| crystal | method | remark | work of interfacial separation [J m-2] |
|---|---|---|---|
| Tb2O2Te (101) [I4/mmm]/RbO (011) [Immm] interface | ML-r2SCAN+rVV10 | this method failed a lab check | 0.74 |
| Ti3InN (111) [Pm-3m]/AuSn (0001) [P63/mmc] interface | ML-r2SCAN+rVV10 | this method failed a lab check | 2.95 |